Q: What does ML-r²SCAN give for ZrLa2N3 (space group P-3m1)?
A: The formation enthalpy is -1.63 eV/atom.